Machine-learning estimates, not calculations

{"compound": "Al2O3", "space_group": "R-3c", "system": "N migration by the interstitial mechanism, corundum, charge -1", "method": "surrogate r2SCAN meta-GGA", "migration barrier [eV]": 1.68}